Estimates, from a fitted model

# ML-estimated highest phonon frequency [cm⁻¹]
FeNbBr5: 294
IO: 657
CsKBr2: 109
LiBr0.73Cl0.27: 211
NaCo1.2Sn0.8O4: 682
ErSi3: 385
Sr3Co3Br2O10: 733
tetragonal LuGaGe [#109]: 238